Machine-learning estimates, not calculations

With ML-estimated HSE06, we obtain for As on Zr's site next to Ta on Zr's site in monoclinic ZrO2 [P21/c] (remark: shallow levels aren't counted) a transition level for 0/-2 relative to the VBM of 4.4 eV.
Calculations on Sn at a site normally held by Al directly beside an extra F atom between lattice sites in α-Al2O3 with surrogate HSE06 (remark: shallow levels aren't counted) yield a location of ε(0/-2) above the valence band edge of 6.14 eV.
Calculations on the nearest-neighbour configuration of the Cu interstitial and the Ni interstitial in monoclinic HfO2 with estimated HSE06 (remark: shallow levels aren't counted) yield a transition level above valence band (-1/-2) of 5.5 eV.
With ML-predicted HSE06, we obtain for the N_C-Pt_C complex in 4H-SiC [P63mc] (remark: shallow levels aren't counted) a transition level above valence band (+3/+2) of 0.3 eV.